Calculated results with some random noise added

baddeleyite-type hafnium dioxide, Y_Hf-Sn_Hf complex
functional: approximate HSE06
pair binding energy (> 0 is attractive) for Sn_Hf^× + Y_Hf^× -> (Sn_Hf-Y_Hf)^×: 0.12 eV